Surrogate-model predictions

1. monoclinic HfO2, Fe interstitial and a single B atom replacing Hf side by side: estimated HSE06 binding energy (positive if they attract) (B_Hf(-1) + Fe_i(+3) → B_Hf–Fe_i(+2)) 2.59 eV
2. corundum (Al2O3), nearest-neighbor pair of the oxygen vacancy and an As_Al substitution: surrogate HSE06 (remark: shallow levels aren't counted) transition level above valence band (-2/-3) 7.48 eV
3. ZrO2 (P42/nmc), migration of interstitial Mn, tetragonal, charge +2: surrogate r2SCAN migration barrier 2.17 eV
4. C (Fd-3m), Si in place of one C atom beside Sb substituting for C: ML-HSE06 (remark: shallow levels aren't counted) thermodynamic charge transition level (+1/-1) from the valence band 5.03 eV
5. tetragonal SrTiO3, one Al atom in place of a host Ti atom in the first coordination shell of Li occupying one Ti site: surrogate HSE06 (remark: shallow levels aren't counted) 0/-1 level relative to the VBM 0.59 eV
6. InGaZnO4 (P2/m), O vacancy with As at a site normally held by Zn as its nearest neighbour, an ordered alloy: ML-estimated HSE06 (remark: shallow levels aren't counted) position of the +3/+2 level above the VBM 2.04 eV
7. SiC, La on Si moving with a neighbouring V_Si, q = 0, 3C: estimated r2SCAN activation energy for migration 5 eV
8. silicon, extra, interstitial O atom beside Pd on the Si site: surrogate HSE06 binding energy (positive if they attract) (between neutral defects) 0.57 eV